Estimated by a model fitted to DFT

{"compound": "NiSi2", "space_group": "Fm-3m", "system": "indium hopping via vacancies, fluorite-type, on Si's site, paired with a vacancy of Si", "method": "ML-predicted r2SCAN", "diffusion barrier [eV]": 1.98}
{"compound": "InGaAs2", "space_group": "P-4m2", "system": "interstitial yttrium diffusion, ordered zinc-blende, charge +3", "method": "estimated r2SCAN", "migration barrier [eV]": 1.33}
{"compound": "GaP", "space_group": "F-43m", "system": "+1 state of Re interstitial, zinc-blende", "method": "ML-HSE06", "long-range migration barrier [eV]": 1.29}
{"compound": "hafnon, HfSiO4", "system": "-1 state of N atom at an interstitial site", "method": "ML-estimated r2SCAN", "activation energy for migration [eV]": 1.32}